Mn2GaS4 (P1); ML-r2SCAN+rVV10; mean lattice thermal conductivity with one isotope of each element at 300 K by the Boltzmann equation in r2SCAN 4.3 W/(m K)
Ni6Sb2Sr (P4/mmm); ML-DFT-r2SCAN; bulk modulus 90 GPa
Hf5Sn3 on a GaN(10-10) substrate; ML-DFT-r2SCAN; interface energy 0.04 J/m²
amorphous Ge–Sb–Se (41 at.% Ge, 21 at.% Sb and 38 at.% Se); ML-r2SCAN+D3 (remark: a learned potential made the glass); predicted gap without tail states 1.17 eV